Surrogate-model predictions

estimated DFT-HSE06 gives F in an interstitial position complexed with Co in an interstitial position in c-Si a binding energy (positive if they attract) (Co_i(+1) + F_i(-1) → Co_i–F_i(0)) of 0.95 eV.

ML-DFT-HSE06 predicts that Ca on Ga's site next to interstitial F in β-Ga2O3 (C2/m) has a binding energy (positive if they attract) (Ca_Ga(-1) + F_i(0) → Ca_Ga–F_i(-1)) of 0.67 eV.

ML-estimated DFT-HSE06 gives Zn on Al's site next to interstitial vanadium (V, which isn't a vacancy) in θ-Al2O3 (C2/m) a binding energy (positive if they attract) (Zn_Al(0) + vanadium_i(+2) → Zn_Al–vanadium_i(+2)) of 0.83 eV.

estimated DFT-HSE06 gives Be in an interstitial position complexed with a substitutional Ti impurity at the C site in 4H-SiC (P63mc) a binding energy (positive if they attract) (Ti_C(0) + Be_i(0) → Ti_C–Be_i(0)) of 0.8 eV.